Compound  Symmetry  Method  Remark  Result
monolayer WS2 on Ir(111)  -  ML-r²SCAN+rVV10  -  unrelaxed work of separation W_sep 1.19 J/m^2
HfFeRuSi  F-43m  ML-r2SCAN  without LO-TO splitting  ω_max(Γ) 288 cm⁻¹